Output of a DFT surrogate for materials that may not exist.

ML-r2SCAN+rVV10 predicts that the SnBr4O12 homobilayer (remark: this method failed a lab check) has a work of separation of 0.456 J/m².
ML-r2SCAN+rVV10 gives the TaNiTe5 homobilayer (remark: this method failed a lab check) a work of separation of 0.347 J/m².